Estimates, from a fitted model

LuRu4Sb12 possesses an ML-estimated elastic constant C11 of 202 GPa.
Key facts about Cl27Cs6Sb4Tm3
• ML-estimated elastic constant C11: 20.6 GPa